Surrogate-model predictions

At the estimated r²SCAN+rVV10 level, the Mo2C(101)/Mg2SiO4(100) interface (remark: this method failed a lab check: work of separation) shows a W_sep of 1.6 J/m².

At the estimated r²SCAN+rVV10 level, Fd-3m LaNi2(100) on P6/mmm ScB2(11-20) shows a W_sep of 3.5 J/m².

According to estimated r²SCAN+rVV10, Zn(0001) on a La2O3(0001) substrate (remark: this method failed a lab check: a work of adhesion's change between two substrates) has a W_sep of 0.6 J/m².

At the estimated r²SCAN+rVV10 level, the SnO2(101)/K2SiF6(111) interface shows a W_sep of 0.4 J/m².

According to estimated r²SCAN+rVV10, the ZrTe(10-10)/RbLuO2(10-14) interface (remark: this method failed a lab check: work of separation) has a W_sep of 0.4 J/m².

According to estimated r²SCAN+rVV10, the NdZn(111)/Ti3O(0001) interface has a W_sep of 3.3 J/m².

According to estimated r²SCAN+rVV10, the SrMg(111)/CrI3(0001) interface (remark: this method failed a lab check: work of separation) has a W_sep of 0.8 J/m².

At the estimated r²SCAN+rVV10 level, the Ti2AlN(10-10)/MoC(10-10) interface shows a W_sep of 3.1 J/m².

At the estimated r²SCAN+rVV10 level, Hf(0001) on a N-terminated Ta2N(−12−11) substrate (remark: this method has passed no lab check, and failed one on pairs that react) shows a W_sep of 4.9 J/m².

At the estimated r²SCAN+rVV10 level, Sr(001) on NbB(111) (CrB structure) (remark: this method has passed no lab check, and failed one on pairs that react) shows a W_sep of 1.7 J/m².

According to estimated r²SCAN+rVV10, the Cu3Sn(001)/Na(100) interface has a W_sep of 1.3 J/m².

At the estimated r²SCAN+rVV10 level, the LaMg3(110)/Ba3GeO(010) interface (remark: this method failed a lab check: work of separation) shows a W_sep of 1.1 J/m².

At the estimated r²SCAN+rVV10 level, the Sc2C(0001)/Co2AlSi2(0001) interface shows a W_sep of 3.4 J/m².

At the estimated r²SCAN+rVV10 level, the NbO(100)/cubic TaN(100) interface shows a W_sep of 4.7 J/m².

At the estimated r²SCAN+rVV10 level, Au(001) on a Mo2C(101) substrate (remark: this method has passed no lab check, and failed one on pairs that react) shows a W_sep of 3 J/m².

At the estimated r²SCAN+rVV10 level, the CsAu(110)/cubic CuI(110) interface shows a W_sep of 0.4 J/m².